Machine-learning estimates, not calculations

formula  theory  work of separation [J/m²]
film of P4₂/mnm SnO₂ (101) on C2/c SrGa₄O₇ (100)  surrogate r2SCAN+rVV10  2.04
film of P4/mmm CoPt (001) on P2₁3 CoSi (110)  surrogate r2SCAN+rVV10  3.93